Estimates, from a fitted model

ML-estimated electron affinity [eV]:
N0.9Pd0.1 is 4.14
RuS1.8715Se0.0985 is 4.47
K6Na3P4Sb3Zn6 is 1.61
CF3O5Se2Sn is 3.75
H6RuCNCl3 is 3.69
Zn0.32Sn1.68N2 is 4.25
IN is 4.23
holmium(III) selenide is 3.66
CH6NSiI3 is 2.98
Ca0.99Co0.01Te is 3.02